Surrogate-model predictions

ML-estimated HSE06 predicts that Li at an interstitial site as a nearest neighbour of the Te-on-O substitution in polar orthorhombic HfO2 (remark: shallow levels aren't counted) has a thermodynamic charge transition level (-1/-3) from the valence band of 5.72 eV.